Approximate values from a learned model for known or invented materials (not first-principles results):

| crystal | method | Schottky barrier height for electrons [eV] |
|---|---|---|
| NaTaO₃(001)–NiAl(110) interface | ML-r2SCAN+rVV10 with HSE06 band edges | 0.09 |
| AgMg(110) on Sn-ended CaSnO3(010) (orthorhombic perovskite structure) | ML-r2SCAN+rVV10 with HSE06 band edges | 0.74 |
| baddeleyite-structured ZrO₂(001)–Al(001) interface | ML-r2SCAN+rVV10 with HSE06 band edges | 0.86 |
| LiTaO₃(101̄0)–Ce(001) interface | ML-r2SCAN+rVV10 with HSE06 band edges | 0.58 |
| Tl(0001) on Nb2O5(100) (B-type pentoxide structure) | ML-r2SCAN+rVV10 with HSE06 band edges | 0.30 |
| Y(0001) on La2O3(0001) (A-type sesquioxide structure) | ML-r2SCAN+rVV10 with HSE06 band edges | 0.83 |
| rutile-structured TiO₂(100)–Pd(111) interface | ML-r2SCAN+rVV10 with HSE06 band edges | 0.48 |
| diamond-structured C(001)–Ga(010) interface | ML-r2SCAN+rVV10 with HSE06 band edges | 4.38 |
| Sn(100) on WO3(−101) (monoclinic tungsten trioxide structure) | ML-r2SCAN+rVV10 with HSE06 band edges | 0.00 |
| BAs(110)–NiAl(110) interface | ML-r2SCAN+rVV10 with HSE06 band edges | 1.47 |
| NaCl(001)–Ni(001) interface | ML-r2SCAN+rVV10 with HSE06 band edges | 2.39 |
| NaTaO₃(010)–Cd(0001) interface | ML-r2SCAN+rVV10 with HSE06 band edges | 0.46 |
| LaInO₃(100)–Cu₃Au(111) interface | ML-r2SCAN+rVV10 with HSE06 band edges | 1.72 |
| CuAu(101) on CaO(001) (rock salt structure) | ML-r2SCAN+rVV10 with HSE06 band edges | 3.16 |
| 4H-structured SiC(112̄0)–Cr(110) interface | ML-r2SCAN+rVV10 with HSE06 band edges | 1.35 |
| Zr-ended CaZrO₃(010)–Pd(111) interface | ML-r2SCAN+rVV10 with HSE06 band edges | 2.94 |
| corundum-structured Al₂O₃(112̄0)–RuAl(110) interface | ML-r2SCAN+rVV10 with HSE06 band edges | 3.40 |
| Sr₂TiO₄(001)–Cu₃Au(111) interface | ML-r2SCAN+rVV10 with HSE06 band edges | 1.04 |
| BeO(101̄0)–Ga(010) interface | ML-r2SCAN+rVV10 with HSE06 band edges | 5.27 |
| InTaO₄(010)–CuPd(110) interface | ML-r2SCAN+rVV10 with HSE06 band edges | 2.20 |
| rutile-structured TiO₂(101)–Zr(0001) interface | ML-r2SCAN+rVV10 with HSE06 band edges | 0.38 |
| TiO2-ended BaTiO₃(001)–Sb(0001) interface | ML-r2SCAN+rVV10 with HSE06 band edges | 0.55 |
| CuZn(110) on MgO(001) (rock salt structure) | ML-r2SCAN+rVV10 with HSE06 band edges | 3.98 |
| Ta₂O₅(110)–Re(0001) interface | ML-r2SCAN+rVV10 with HSE06 band edges | 1.57 |